Values estimated by a neural network (not calculations)

At the ML-r2SCAN+U level, CuZn2(AsO4)2 (P-1) shows a predicted E_gap of 2.37 eV.